Estimated by a model fitted to DFT

## tetragonal ZrS(001)/tetragonal BaTe3(001) junction
estimated r2SCAN+rVV10 results
remark: this method failed a lab check: work of separation
work of separation: 0.48 J/m²